Surrogate-model predictions

When Ba at a Hf site next to an extra, interstitial O atom in monoclinic HfO2 is calculated with ML-predicted HSE06 (remark: shallow levels aren't counted), the transition level above valence band (-2/-4) is 2.95 eV.